MnTi2BO6(011) (Pm, monoclinic) by ML-r²SCAN+U => ionisation energy 4.55 eV
PbMo2O8 (I-4), (120) surface, from the bulk band edges by ML-HSE06 => ionisation energy 9.53 eV
Hf27.6Zn3.1Te2Nb1.4O65.9 glass by ML-r²SCAN+rVV10 (remark: a learned potential made the glass) => E_form -3.41 eV/atom
Mo2MgNa6H2O14 (R-3, rhombohedral) by ML-r²SCAN => shear modulus 24.2 GPa
Hf18.2La13.3Ta3.5O65 glass by ML-r²SCAN+rVV10 (remark: a learned potential made the glass) => E_form -3.70 eV/atom
Co3Si (Pmmn, orthorhombic) by ML-PBEsol => bulk modulus 264 GPa
ZrSiTe/monolayer PdS2 junction by ML-r²SCAN+rVV10 with HSE06 band edges (remark: this method failed a lab check) => electron injection barrier 0.93 eV
Sn3S2I2(010) (C2/m, monoclinic) by ML-r²SCAN+rVV10 => specific surface energy 0.24 J m⁻²
BF3 (Pm-3m, cubic) by ML-r²SCAN => shear modulus 25.5 GPa
amorphous Y0.7B0.3O1.5/4H-SiC interface by ML-r²SCAN with hybrid band edges (remark: a learned potential made the glass; this method failed a lab check) => barrier height for electrons going from 4H-SiC to Y0.7B0.3O1.5 0.75 eV
Mo(110) on Hf-ended HfB2(0001) (aluminium diboride structure) by ML-r²SCAN+rVV10 (remark: this method failed a lab check) => work of separation W_sep 5.08 J m⁻²
Si31.3Ca9.3O34.4N24.9 glass by ML-r²SCAN with HSE06's shift (remark: a learned potential made the glass; this method failed a lab check) => predicted Tauc gap 5.26 eV
Na5Li4Al5Te2Pd2 (P4/nmm, tetragonal) by ML-r²SCAN => predicted Eg 0.00 eV
Er2Cs3Br9 (R-3c, rhombohedral) by ML-r²SCAN and r²SCAN+rVV10 => εs 6.8
Pnma SnS(100) grown on Fm-3m SrS(100), lattice match 2 by ML-r²SCAN+rVV10 (remark: this method failed a lab check) => work of separation W_sep 0.44 J m⁻²
Pt2Y3La3Sr6Cs2 (P4/mmm, tetragonal) by ML-r²SCAN => bulk modulus 16.3 GPa